Estimates, from a fitted model

Columns: ML-estimated thermal conductivity [W m⁻¹ K⁻¹]; ML-estimated formation enthalpy per atom [eV/at.]; ML-estimated Debye characteristic temperature [K]; ML-estimated bulk modulus [gigapascals]; ML-estimated Young modulus [GPa]
Na3PbI5 | 0.399, -1.11, 127, 14, 18.5
MgCN2Yb0.012Tm0.008O0.03 | 9.2, -0.69, 522, 90, 86
SmAl3Ag7F19 | 0.86, -2.65, 262, 64, 54
In1.98Ti0.02O3 | 9.8, -1.92, 423, 180, 173
YInN2 | 9.1, -1.00, 441, 150, 193
HfPdSb | 5.7, -0.77, 209, 130, 102
Tm3GeS2 | 20.6, -1.83, 305, 90, 137
Bi2Pd0.9Ni0.1 | 17.1, -0.20, 150, 65, 53